Task: estimate the ML-r²SCAN result for PdMg2F8 (space group I422).
Answer: B/G ratio 2.14

Q: What does ML-r²SCAN give for tetragonal NbScSn (space group No. 139)?
A: The B/G ratio is 3.23.

Task: estimate the ML-r²SCAN result for cubic NbSb (space group No. 227).
Answer: B/G ratio 2.39

Task: estimate the ML-r2SCAN+U+rVV10 result for tetragonal BaNi$_4$O$_{16}$SrV$_4$ (space group No. 120).
Answer: B/G ratio 2.01

Task: estimate the ML-r²SCAN result for tetragonal Hf$_3$Si (space group No. 86).
Answer: B/G ratio 1.86

Task: estimate the ML-r2SCAN+U result for KTa(SO4)2 (space group C2/m).
Answer: B/G ratio 1.66

Q: What does ML-r²SCAN give for CaTi2Ir3 (space group P4/mmm)?
A: The B/G ratio is 2.09.

Q: What does ML-r²SCAN give for rhombohedral Li$_3$Pt$_3$Sc$_6$TiW (space group No. 166)?
A: The B/G ratio is 2.16.

Task: estimate the ML-r²SCAN result for rhombohedral B$_3$Ca$_5$Pt$_6$SrV$_9$ (space group No. 166).
Answer: B/G ratio 1.92

Task: estimate the ML-r²SCAN result for Cr3Si-type NiV$_3$.
Answer: B/G ratio 1.98

Task: estimate the ML-r²SCAN result for monoclinic AsPr$_4$S$_2$Si (space group No. 10).
Answer: B/G ratio 1.61

Q: What does ML-r²SCAN give for monoclinic AsGa$_3$Th$_6$W$_2$ (space group No. 12)?
A: The B/G ratio is 2.39.

Task: estimate the ML-r²SCAN result for tetragonal Ag$_2$GeHf$_2$PTi$_2$ (space group No. 139).
Answer: B/G ratio 2.29

Q: What does ML-r²SCAN give for tetragonal Co$_5$ScTi$_4$ (space group No. 123)?
A: The B/G ratio is 1.69.

Q: What does ML-r²SCAN give for LaCuZn2In (space group I-4m2)?
A: The B/G ratio is 2.75.

Task: estimate the ML-r²SCAN result for TiCoRh (space group Cmcm).
Answer: B/G ratio 2.40

Q: What does ML-r²SCAN give for triclinic Au$_2$S$_2$Se$_2$Sr (space group No. 2)?
A: The B/G ratio is 2.56.

Task: estimate the ML-r2SCAN+U result for triclinic Cr$_2$Nd$_3$O$_{24}$P$_6$Sn (space group No. 1).
Answer: B/G ratio 2.50

Task: estimate the ML-r2SCAN+U result for monoclinic F$_3$KNb$_3$O$_6$ (space group No. 5).
Answer: B/G ratio 1.86

Q: What does ML-r²SCAN give for Nd2IrO2 (space group Cm)?
A: The B/G ratio is 2.51.

Task: estimate the ML-r²SCAN result for SrCa3Al4Sn4F4 (space group I4/mmm).
Answer: B/G ratio 1.93

Q: What does ML-r2SCAN+rVV10 give for monoclinic Se$_4$SnTi (space group No. 10)?
A: The B/G ratio is 1.87.

Q: What does ML-r²SCAN give for monoclinic C$_2$Na$_3$O$_6$Y (space group No. 14)?
A: The B/G ratio is 2.07.

Q: What does ML-r²SCAN give for MgTa2Co2 (space group P4/mbm)?
A: The B/G ratio is 1.97.

Q: What does ML-r2SCAN+U+rVV10 give for orthorhombic CaNi$_4$O$_6$ (space group No. 63)?
A: The B/G ratio is 2.28.

Q: What does ML-r2SCAN+rVV10 give for Bi3YSe6 (space group P21/m)?
A: The B/G ratio is 2.79.

Q: What does ML-r²SCAN give for tetragonal Al$_2$Ge$_2$Nd (space group No. 139)?
A: The B/G ratio is 2.90.

Q: What does ML-r²SCAN give for cubic Ba$_2$GaNbO$_6$ (space group No. 225)?
A: The B/G ratio is 1.80.

Task: estimate the ML-r²SCAN result for orthorhombic BaHfSe$_3$ (space group No. 62).
Answer: B/G ratio 1.80

Q: What does ML-r2SCAN+U give for triclinic BiCoO$_4$Sr (space group No. 2)?
A: The B/G ratio is 1.82.

Task: estimate the ML-r²SCAN result for Sr6Si3O11(OH)2 (space group P-1).
Answer: B/G ratio 1.88

Task: estimate the ML-r2SCAN+U result for C8H8N2Na2O14Zr (space group P-1).
Answer: B/G ratio 2.12